crystal; space group; functional; result
Sc5Ti3Ni7Ge5; #148; ML-DFT-r2SCAN; opaque-surface solar absorptance α_sol 47 %
YHfScCr2Sn; I4/mmm; ML-DFT-r2SCAN; minimum unscreened plasma energy over polarizations 1.5 eV
MoOs3; #194; ML-DFT-r2SCAN; largest gap in the phonon spectrum 3 1/cm
Ca8Si2Al; #12; ML-DFT-r2SCAN; B/G 1.5
Ba3Y3Au2Si; #189; ML-DFT-r2SCAN; Young modulus 34 GPa
ordered SrSe0.5S0.5; #160; ML-r2SCAN+rVV10 shifted to the HSE06 gap; ideal PCE at 0.5 μm absorber thickness (direct transitions only) 1 %
V4ZnCdB2; #187; ML-DFT-r2SCAN; minimum unscreened plasma energy over polarizations 1.7 eV
Zr4V8GePtRh2; P-1; ML-DFT-r2SCAN; opaque-surface solar absorptance α_sol 38 %
TiGeO3; R-3; ML-r2SCAN+rVV10; magnetic moment per atom 0.00 μB/atom
LaLuMgIn; F-43m; ML-DFT-r2SCAN; Young modulus 74 GPa
Ti3V6ZnC4N3; P31m; ML-DFT-r2SCAN; L* 78
Sm2BeMnO6; #99; ML-r2SCAN+U shifted to the HSE06 gap; refractive index at 589 nm 2.3
Er2AlSb(OH)12; #147; ML-r2SCAN+rVV10; E_coh (SOC) 4.6 eV/atom
IrTa3W2CN3; Pmm2; ML-DFT-r2SCAN; elastic stiffness constant C11 630 GPa
V2Ir3Pt3; #6; ML-DFT-r2SCAN; hyperbolic spectral bandwidth Δ(ħω) 0.00 eV
copper germanium telluride; #44; ML-DFT-r2SCAN; vibrational zero-point energy 24 meV atom⁻¹
CrTeO4; Cmmm; ML-r2SCAN+U; μ_0M_s 0.00 T
Ba5PH6F9; #2; ML-r2SCAN with spin–orbit coupling; valence-band spin-splitting energy 0.0 meV
La2SiZnN; P4/mmm; ML-DFT-r2SCAN; largest principal plasma frequency 4.1 eV
GaVSn; P21/m; ML-DFT-r2SCAN; absorption cross section per unit volume of a small sphere in water from 400 to 700 nm 9 μm²/μm³
magnesium gallium selenide; #121; ML-r2SCAN+rVV10; first-moment Debye temperature 330 K
Ti2FeCoIr2Hf2; #187; ML-DFT-r2SCAN; DOS at EF 0.48 per eV per atom
cesium calcium bromide; #62; ML-r2SCAN+rVV10; average phonon frequency 96 1/cm
La3InCo2Hg6; #123; ML-DFT-r2SCAN; R at λ = 633 nm 61 %